Estimates, from a fitted model

# ML-estimated energy gap [eV]; ML-estimated Debye temperature [kelvin]; ML-estimated formation enthalpy [eV/atom]
Lu3Fe5O12 | 1.9 487 -2.56
NaGdZnS3 (sodium gadolinium zinc sulfide) | 3.4 266 -1.69
InP0.37As0.63 | 0.72 261 -0.33
Ba3V2Te0.8O7.2 | 1.8 291 -2.86
Na0.3Cs0.7AgSe | 1.3 165 -0.78
Rh0.04Sn0.96S2 (rhodium tin sulfide) | 2.0 232 -0.51
SnSe0.87Te0.005S0.095I0.03 | 0.9 188 -0.43
Pt0.97S1.92Pd0.08 | 0.8 246 -0.36
NaSb0.9Ga0.1S2 | 1.8 225 -0.76
FeN2C2O0.2S1.8 | 3.2 266 0.05
Sn2YCsGeS6 | 2.2 206 -1.06
BaY4NiO8 (barium yttrium nickel oxide) | 3.1 444 -3.36
MgSc1.84Y0.16Se4 (magnesium scandium yttrium selenide) | 2.3 258 -1.80
NaAlRh4O8 (sodium aluminum rhodium oxide) | 1.9 432 -1.50
Tl0.85Na0.15PH2O3 | 4.6 221 -1.47
GeIn2Se4 | 1.4 192 -0.50